Hg0.6875Zn0.3125S0.1875Se0.8125/Hg0.625Zn0.375Te on CdTe(001) was studied in ML-HSE06 + SOC (remark: this method failed a lab check), where its band offset CBM(second layer) − CBM(first layer) equals 0.7 eV.
Within ML-HSE06 + SOC, the In0.125Al0.875P–Al0.625Ga0.375As0.6875P0.3125 heterointerface, strained to GaAs (001) (remark: this method failed a lab check) is found to have a band offset CBM(second layer) − CBM(first layer) of 0.4 eV.
the Zn0.625Cd0.375Se–Zn0.125Mg0.875S0.0625Se0.9375 heterointerface, strained to InP (001) was studied in ML-HSE06 + SOC (remark: this method failed a lab check), where its band offset CBM(second layer) − CBM(first layer) equals 0.7 eV.
Within ML-HSE06 + SOC, MgS0.3125Se0.6875/In0.875Al0.125As0.6875P0.3125 on InP(110) (remark: this method failed a lab check) is found to have a band offset CBM(second layer) − CBM(first layer) of -0.8 eV.
Within ML-HSE06 + SOC, the Al0.5Ga0.5As–Al0.9375Ga0.0625As heterointerface, strained to InP (001) (remark: this method failed a lab check) is found to have a band offset CBM(second layer) − CBM(first layer) of -0.1 eV.
the In0.8125Al0.1875As–In0.1875Al0.5Ga0.3125As0.3125Sb0.6875 heterointerface, strained to InP (001) was studied in ML-HSE06 + SOC (remark: this method failed a lab check), where its band offset CBM(second layer) − CBM(first layer) equals 0.9 eV.
Within ML-HSE06 + SOC, the CdSe–Zn0.5Cd0.5Se heterointerface, strained to InP (110) (remark: this method failed a lab check) is found to have a band offset CBM(second layer) − CBM(first layer) of 0.3 eV.
the In0.125Ga0.875As–Al0.1875Ga0.8125As heterointerface, strained to GaAs (001) was studied in ML-HSE06 + SOC (remark: this method failed a lab check), where its band offset CBM(second layer) − CBM(first layer) equals 0.3 eV.
GaAs/AlAs0.875Sb0.125 on AlAs(110) was studied in ML-HSE06 + SOC (remark: this method failed a lab check), where its band offset CBM(second layer) − CBM(first layer) equals 0.0 eV.
Within ML-HSE06 + SOC, GaAs0.0625Sb0.9375/In0.625Al0.25Ga0.125As0.3125P0.6875 on InP(001) (remark: this method failed a lab check) is found to have a band offset CBM(second layer) − CBM(first layer) of -0.3 eV.
Within ML-HSE06 + SOC, In0.1875Al0.8125As/In0.625Al0.125Ga0.25As0.25P0.75 on GaAs(001) (remark: this method failed a lab check) is found to have a band offset CBM(second layer) − CBM(first layer) of -0.2 eV.
the GaAs–AlSb heterointerface, strained to InP (001) was studied in ML-HSE06 + SOC (remark: this method failed a lab check), where its band offset CBM(second layer) − CBM(first layer) equals 0.6 eV.